Surrogate-model predictions for possibly hypothetical materials:

ML-r2SCAN+rVV10 run on tetragonal indium(101)/tetragonal Ta3B2(100) junction (remark: this method failed a lab check) finished: ideal work of separation = 3.08 J/m2
ML-r2SCAN run on Cr in Im-3m, dilute Ca solute finished: dissolution energy from the elemental solute = 3.74 eV
ML-r2SCAN run on RbScZr2N4 in R-3m finished: shear elastic modulus = 96 GPa
ML-r2SCAN+rVV10 run on Ba2Al3GaTe8 in P21 finished: bulk modulus B = 25.5 GPa
ML-r2SCAN+rVV10 with HSE06 band edges run on film of tetragonal NbPd3(001) on tetragonal indium sulfide (001) (remark: this method failed a lab check) finished: n-type Schottky barrier height = 0.01 eV
ML-r2SCAN run on (0 1 1) KNa3Gd3Mg4InS12 surface in Cmcm finished: E_surf = 0.57 J/m2
ML-r2SCAN+rVV10 with HSE06 band edges run on MoTe2 in P-6m2, interstitial H (remark: further charges may be stable) finished: E(0/-) - E_VBM = 1.23 eV
ML-r2SCAN run on SrMgPd2Si2 in P-3m1 finished: shear elastic modulus = 41.8 GPa
ML-r2SCAN+rVV10 run on RbAgNpCl6 in P-31c finished: electron effective mass m* = 40 m_0
ML-r2SCAN+rVV10 run on GeSCl2 in Pnna, neutral sulfur monovacancy (V_S), S-rich conditions finished: defect formation enthalpy ΔHf = 1.47 eV
ML-r2SCAN+rVV10 run on double perovskite Cs2AgScBr6 finished: formation enthalpy = -1.76 eV/atom
ML-r2SCAN with HSE06 band edges run on Zr2Rh on O-terminated diamond(001) (remark: this method failed a lab check) finished: n-type Schottky barrier height = 3.27 eV